# A fitted model's guesses for materials that may not exist

non-crystalline Hf–Al–La–O–N (29.7 at.% Hf, 7 at.% Al, 2.3 at.% La, 36 at.% O and 25 at.% N) by ML-DFT-r2SCAN (remark: a learned potential made the glass) → static dielectric constant ε_0 21.7
La0.5Bi0.5ScO3/KTaO3 on SrTiO3(001) by an ML model of a dielectric-dependent hybrid with spin–orbit coupling (remark: this method failed a lab check) → hole barrier from the first layer into the second layer 1.22 eV
BaAl2Ga4S10 (space group Pnn2, No. 34) by ML-r2SCAN+rVV10 → effective mass of a hole (m*_h) 3.5 mₑ
1L phosphorene on a PdBi2 electrode by ML-r2SCAN+rVV10 → unrelaxed work of separation W_sep 0.42 J/m2
NaBa2B17C (space group Cm), (11-1) surface, from the bulk band edges by ML-DFT-HSE06 → IP 4.39 eV
fcc Rh(110) on top of hexagonal Al5C3N(0001) by ML-r2SCAN+rVV10 with HSE06 band edges (remark: this method failed a lab check) → electron Schottky barrier 0.94 eV
Li2Cr2SiSe6 (space group C2/m, No. 12) by ML-DFT-r2SCAN → formation energy per atom -0.92 eV/atom
In0.375Ga0.625As0.4375P0.5625/Ge on GaAs0.1875P0.8125(001) by ML-HSE06 with spin–orbit coupling (remark: this method failed a lab check) → electron barrier from the first layer into the second layer -0.08 eV